Machine-learning estimates, not calculations

At the ML-predicted r2SCAN level, Fe atom at an interstitial site, q = +2 in rutile SnO2 shows a migration energy of 0.64 eV.
According to estimated HSE06, Y replacing a Sc atom next to an Y_Sc substitution in C-type Sc2O3 (remark: shallow levels aren't counted) has a 0/-2 ionization level above the VBM of 5.59 eV.
According to ML-HSE06, the nearest-neighbour pair of the Mg_Ge substitutional defect and one O atom in an interstitial position in alpha-quartz GeO2 has a binding energy (positive if they attract) (Mg_Ge(0) + O_i(+1) → Mg_Ge–O_i(+1)) of 2.28 eV.
At the ML-estimated HSE06 level, the W_Hf-H_i complex in polar orthorhombic HfO2 shows a binding energy (positive if they attract) (Fermi level at the host's own trapped hole's level) of -0.07 eV.
At the ML-predicted HSE06 level, interstitial Pd atoms, q = 0 in In2O3 (bixbyite) shows a migration enthalpy of 0.73 eV.
According to ML-predicted HSE06, the nearest-neighbour configuration of In occupying one Ge site and the Zn-on-Ge substitution in diamond-cubic Ge (remark: shallow levels aren't counted) has a -2/-3 level, VBM-referenced of 0.61 eV.
At the ML-predicted HSE06 level, a single Sn atom replacing Ga with the Li interstitial as its nearest neighbour in β-Ga2O3 shows a binding energy associated with Sn_Ga(+1) + Li_i(+1) → Sn_Ga–Li_i(+2) of -0.39 eV.
At the estimated HSE06 level, S at a site normally held by C directly beside K at an interstitial site in 3C-SiC (remark: shallow levels aren't counted) shows a position of the +3/+1 level above the VBM of 1.93 eV.
According to ML-estimated HSE06, a P_O substitution beside Ga replacing a La atom in hexagonal La2O3 has a charge-conserving binding energy for Ga_La(-2) + P_O(-1) → Ga_La–P_O(-3) of 0.76 eV.
According to ML-HSE06, K on the B site next to a B vacancy in cubic BAs (space group F-43m) has a binding energy of the complex formed via K_B(0) + v_B(0) + h⁺ → K_B–v_B(+1) of 2.2 eV.
At the ML-predicted HSE06 level, a single O interstitial as a nearest neighbour of one Y atom in place of a host Si atom in alpha-quartz SiO2 shows a binding energy of the pair in charge state +2 of 2 eV.
At the ML-predicted HSE06 level, the Sn interstitial [+2] in zinc-blende GaSb shows a diffusion barrier of 1.22 eV.